Estimated by a model fitted to DFT

- YbSi2(11-20) on top of LiPd(0001): surrogate r²SCAN+rVV10 work of separation 3.03 J/m²
- NbSi2(11−21) (C40 type) with an Ag(111) overlayer: surrogate r²SCAN+rVV10 (remark: this method has passed no lab check, and failed one on pairs that react) work of separation 2.21 J/m²
- YAlO3(100) (orthorhombic perovskite type) with a Zr(0001) overlayer: surrogate r²SCAN+rVV10 (remark: this method failed a lab check: a work of adhesion's change between two substrates) work of separation 2.27 J/m²
- LuIr2(110) on top of NdRhO3(100): surrogate r²SCAN+rVV10 (remark: this method failed a lab check: work of separation) work of separation 3.96 J/m²
- NbTe2(20-1) on top of AuSn(0001): surrogate r²SCAN+rVV10 work of separation 0.89 J/m²
- YRh2(110) on top of LaNi2(100): surrogate r²SCAN+rVV10 work of separation 3.25 J/m²
- Pt6Si5(001) on top of Ti2Se(110): surrogate r²SCAN+rVV10 work of separation 3.73 J/m²
- Hf2Ge(112) on top of Nb2GaC(0001): surrogate r²SCAN+rVV10 work of separation 4.34 J/m²
- TiH2(101) on top of Zr(10-10): surrogate r²SCAN+rVV10 work of separation 3.01 J/m²
- HoTl(110) on top of YGe(001): surrogate r²SCAN+rVV10 work of separation 1.8 J/m²
- NbP(101) on top of Y5Si3(10-10): surrogate r²SCAN+rVV10 work of separation 2.99 J/m²
- Pnma BeAl2O4(100) on I4/mmm Bi2O2Se(112): surrogate r²SCAN+rVV10 work of separation 1.68 J/m²
- Fm-3m CaSe(100) on Pmn21 Cu2HgSiSe4(010): surrogate r²SCAN+rVV10 work of separation 0.38 J/m²
- Pm-3m HoMg(110) on Fm-3m ScB12(110): surrogate r²SCAN+rVV10 work of separation 3.93 J/m²
- TiSi2(001) [Cmcm] on top of BaMoO3(110): surrogate r²SCAN+rVV10 work of separation 1.6 J/m²
- AlP(111)B on top of Sm2O2S(0001): surrogate r²SCAN+rVV10 work of separation 1.23 J/m²